Rough figures, taken from calculations and perturbed at random

| Compound | Space group | Case | Method | Remark | Result |
|---|---|---|---|---|---|
| fluorite calcium difluoride | - | complex formed by interstitial H and a Ca vacancy (H<sub>i</sub>–V<sub>Ca</sub>) | approximate HSE | the host may rearrange around v_Ca(0) | pair binding energy (neutral pair from neutral constituents, > 0 is attractive) 6.24 eV |
| 4H-SiC | P63mc | B on Si's site next to vanadium (V, which isn't a vacancy) on Si's site | approximate HSE | - | pair binding energy (Fermi level in the middle of the gap, > 0 is attractive) 0 eV |
| aluminium nitride | - | complex formed by a substitutional Li impurity at the Al site and a substitutional C impurity at the N site (Li<sub>Al</sub>–C<sub>N</sub>) | approximate HSE | C_N–Li_Al can rearrange into a lower defect | transition level ε(2-/3-) measured from the VBM 3.84 eV |
| monoclinic indium gallium zinc oxide | P2/m | complex formed by a substitutional Sn impurity at the Ga site and a substitutional Al impurity at the Zn site (Sn<sub>Ga</sub>–Al<sub>Zn</sub>), an ordered alloy | approximate HSE | - | pair binding energy ((Al<sub>Zn</sub>-Sn<sub>Ga</sub>)<sup>2+</sup> from Al<sub>Zn</sub><sup>1+</sup> + Sn<sub>Ga</sub><sup>1+</sup>, > 0 is attractive) -0.45 eV |
| hexagonal boron nitride | - | complex formed by a N vacancy and a substitutional Si impurity at the B site (V<sub>N</sub>–Si<sub>B</sub>) | approximate HSE | Si_B–v_N(0) has rearranged away from the named sites | pair binding energy ((Si<sub>B</sub>-V<sub>N</sub>)<sup>0</sup> from Si<sub>B</sub><sup>0</sup> + V<sub>N</sub><sup>0</sup>, > 0 is attractive) 4.42 eV |
| m-hafnium(IV) oxide | - | complex formed by a substitutional W impurity at the Hf site and a substitutional Sn impurity at the Hf site (W<sub>Hf</sub>–Sn<sub>Hf</sub>) | approximate HSE | - | pair binding energy ((Sn<sub>Hf</sub>-W<sub>Hf</sub>)<sup>2-</sup> from Sn<sub>Hf</sub><sup>2-</sup> + W<sub>Hf</sub><sup>0</sup>, > 0 is attractive) 0.03 eV |
| quartz (silicon(IV) oxide) | P3<sub>2</sub>21 | complex formed by a substitutional Sn impurity at the Si site and a substitutional Ga impurity at the Si site (Sn<sub>Si</sub>–Ga<sub>Si</sub>) | approximate HSE | - | pair binding energy ((Ga<sub>Si</sub>-Sn<sub>Si</sub>)<sup>0</sup> from Ga<sub>Si</sub><sup>0</sup> + Sn<sub>Si</sub><sup>0</sup>, > 0 is attractive) 0.08 eV |
| tetragonal hafnium(IV) silicate | I4<sub>1</sub>/amd | complex formed by a Hf vacancy and a Si-on-Hf antisite defect (V<sub>Hf</sub>–Si<sub>Hf</sub>) | approximate HSE | Si_Hf–v_Hf(-4) may not be converged | transition level ε(2-/4-) measured from the VBM 1.69 eV |
| gallium mononitride | - | complex formed by a substitutional Zn impurity at the Ga site and a substitutional C impurity at the Ga site (Zn<sub>Ga</sub>–C<sub>Ga</sub>) | approximate HSE | - | pair binding energy (Fermi level at the conduction band minimum, > 0 is attractive) 0.54 eV |
| monoclinic ordered Hf<sub>0.5</sub>Zr<sub>0.5</sub>O<sub>2</sub> | Pc | complex formed by a substitutional Ta impurity at the Hf site and a substitutional Al impurity at the Hf site (Ta<sub>Hf</sub>–Al<sub>Hf</sub>), an ordered alloy | approximate HSE | some electrons of Al_Hf–Ta_Hf(-4) may be the host's own; Al_Hf–Ta_Hf(-4) may not be converged | transition level ε(2-/4-) measured from the VBM 5.12 eV |
| β-gallium sesquioxide | - | complex formed by a Ga vacancy and a substitutional Be impurity at the Ga site (V<sub>Ga</sub>–Be<sub>Ga</sub>) | approximate HSE | Be_Ga–v_Ga(-4) may not be converged; Be_Ga–v_Ga can rearrange into a lower defect | transition level ε(3-/4-) measured down from the CBM 1.57 eV |
| rhombohedral perovskite lanthanum aluminium oxide | - | complex formed by a substitutional Si impurity at the Al site and a substitutional Mg impurity at the Al site (Si<sub>Al</sub>–Mg<sub>Al</sub>) | approximate HSE | - | transition level ε(1+/0) measured from the VBM -0.14 eV |